Estimates from a network trained on simulations (not simulated directly):

[ML-r²SCAN] amorphous W30Se57S13 (at.%) (remark: a learned potential made the glass): static dielectric constant = 12.1
[ML-r²SCAN] amorphous Si34H30C25N11 (2.510 g/cc) (remark: a learned potential made the glass): static dielectric constant = 8.1